Estimates, from a fitted model

# ML-estimated band-gap energy [eV]; ML-estimated static dielectric constant ε_s; ML-estimated coefficient of thermal conductivity [W/(m K)]; ML-estimated incompressibility [gigapascals]
AsH₅ [Pbcm, #57] 6.7, 4.78, 3.3, 5.4
Re₀.₆Tc₀.₄Cl₄ 1.3, 5.2, 1.5, 16
Nd₀.₁La₀.₉BaAuSe₃ [Cmcm, #63] 2.0, 15.6, 0.80, 47
Cl₀.₈K₀.₂SbS₂O₈ 4.3, 8.3, 2.2, 23
S₀.₉₄PbO₀.₀₆ 0.51, 212, 1.7, 53
Ga₀.₇Al₀.₃S [P6̄m2, #187] 2.7, 8.7, 8, 31
KEuPSe₀.₄S₃.₆ 2.3, 8.6, 1.1, 25
Ni₂.₉₈Cu₀.₀₂P₂O₈ 4.6, 6.2, 5.5, 110
CdIBr 3.8, 9.7, 0.8, 19
BaPt₄As₄.₈P₁.₂ 0.64, 21.7, 2.9, 140
BaBi2Se4 [I-42d] 0.69, 52, 0.55, 34
Sb₁.₈Er₀.₂S₃ 1.5, 65, 0.9, 32
K2Cd0.9Ca0.1Ge2O6 4.1, 7.6, 2.1, 60
SrHfGeO₅ 5.1, 16.2, 2.8, 110
InSb0.94Ge0.06 [F-43m] 0.24, 17.6, 5.3, 48
Na₀.₄₆Tl₀.₀₄GePb₁.₇₅S₄ 2.0, 36.5, 0.60, 32
Ag0.96H0.04Br [Fm-3m] 2.7, 12.3, 0.64, 37
Ag2S0.94Te0.06 1.0, 18.6, 0.27, 60
Cs2WO1.01Cl4.99 1.2, 6.5, 0.57, 13
SrTe₃Sb 0.52, 41.1, 0.9, 33
BiFSrTe₂ [P4/nmm, #129] 0.53, 42.4, 1.0, 40
CuCo₀.₅₃Sn₁.₄₇S₄ [Fd3̄m, #227] 0.8, 15.3, 1.0, 74
Sr₂SiSe₄ 2.9, 10.8, 0.9, 35
Zn₀.₈₅Mn₀.₁₅Te 2.3, 10.6, 3.6, 46